Ag16Sb15Te69 glass / ML-r2SCAN with HSE06's shift (remark: a learned potential made the glass; this method failed a lab check) / estimated E_Tauc 0.40 eV